Neural-network predictions for real and hypothetical materials.

We ran ML-DFT (r2SCAN) on amorphous 72.4Al2O3–18.1Ta2O5–9.5SiO2 (mol%) (remark: a learned potential made the glass) and found that its estimated bandgap energy with band tails included is 3.95 eV. We ran ML-hybrid DFT (HSE06) on amorphous Si17Ge6Te55Se22 (remark: a learned potential made the glass) and found that its estimated energy gap excluding band tails is 1.66 eV.